Estimates, from a fitted model

Columns: ML-estimated energy gap [eV]; ML-estimated melting point [K]; ML-estimated bulk modulus [GPa]; ML-estimated formation energy [eV/atom]; ML-estimated linear thermal expansion coefficient [10⁻⁶/K]
NaSrSbS4: 2.50 978 27.6 -1.12 19.3
Hf3Mg2Si3Te14: 0.84 1195 28.7 -0.65 12.5
Al5S6: 2.47 1258 64 -1.16 13.1
YAgO2 [R-3m, rhombohedral]: 3.72 2056 117 -2.53 4.8
AgGaGeO4 [I-42d, tetragonal]: 3.23 1260 79 -1.66 4.8
Hg0.16Cd0.64In2.1Ag0.1Te4: 0.93 999 27.8 -0.41 9.4
CsHfAgS3 [Cmcm]: 2.02 1363 36.4 -1.38 18.3
H3Sc: 2.38 1218 89 -0.52 13.7
Rb2MnGeS4: 2.75 1106 25.5 -1.11 21.3
Ag2GeSe1.1S1.9: 1.68 911 50.0 -0.28 8.1
Al5Ca3Ga6N13: 3.81 1971 162 -1.14 5.8
Sn0.95Pt0.05Cl4H4O2: 3.35 413 11.5 -1.04 29.8
CsSb(SiS3)2: 2.81 953 18.6 -0.85 18.5
Ge3Bi2.8Y0.2S10.5: 1.74 998 30.0 -0.43 12.1
AlBrF6: 4.19 478 18.8 -2.24 26.9
Be0.8Ba0.2Se: 3.35 1741 62 -1.19 11.3
CaCuSF: 3.23 1494 81 -2.29 17.0
SrZnGeSe4: 2.45 1202 35.4 -1.06 14.1
Li0.28Be0.5Ge1.5Ga0.72N3: 3.83 1772 170 -0.60 5.2
Hg4SnS6: 1.64 943 39.7 -0.31 12.5
CuZn1.9Cd0.1InSe4: 1.34 1374 58 -0.67 8.8
VCu4Se4: 1.01 1214 56 -0.42 12.4
Sr4V2(S2O7)3: 2.79 1107 48.2 -2.24 15.6
Ho2Fe4Tc2Cl2O15: 1.76 1339 70 -2.06 9.3